Estimates, from a fitted model

Columns: ML-estimated elastic stiffness constant C12 [gigapascals]; ML-estimated thermal conductivity k [W/(m K)]; ML-estimated atomic volume [Å³/atom]; ML-estimated formation enthalpy [eV per atom]; ML-estimated polycrystalline bulk modulus [GPa]
Al0.8Co3.16Fe3.16Br0.88: 89 24.4 13.37 -0.24 120
Fe0.9Ni0.1 (Fm-3m, #225): 131 54 11.93 -0.01 150
FePd9Mg3Si5: 114 14.8 14.50 -0.67 150
NiH2O1.8S0.2: 57 3.95 8.35 -1.07 59
Bi7Nb3: 50 5.9 25.9 -0.11 65
rubidium silver bismuth chloride (Fm-3m, #225): 20.8 0.434 30.5 -1.48 27
Cl12ILiZr3: 10.4 0.76 27.9 -1.95 15
Nb0.34Mo0.66: 174 66 16.58 -0.04 250
Mn2.43Fe0.47Ca0.024Sr0.096Al1.98Si3O12: 109 4.25 9.87 -2.93 180
Rb2SeBr6 (Fm-3m): 11.9 0.57 32.3 -1.03 16
Pd2GaRh: 170 42.8 14.24 -0.46 190
HoMn: 29.5 6.7 21.8 -0.07 57
CCr2NdSi2: 98 7.2 14.31 -0.46 140
Fe0.94Ni0.06: 134 59 11.84 0.01 150
Al2Ba2Se5: 20.5 0.81 29.1 -1.73 34
Mn0.15Co2.85TeO6 (R-3): 125 4.52 10.85 -1.37 170
Co23LiB6C6: 153 10.9 9.21 -0.12 230
AsH3: 4.18 5.4 14.81 0.13 5.8
Na3Ba5GeF17: 29.7 1.47 15.58 -3.70 47
Na2PdCl6: 13.9 1.30 23.8 -1.25 18
fluorine: 3.57 2.33 15.15 -0.22 4.0
Nb0.1V0.9: 125 19.2 14.27 -0.06 170
Hf0.7Zr0.3: 72 22.3 22.6 -0.06 100
LuSi2Rh2C: 145 13.1 14.39 -0.72 180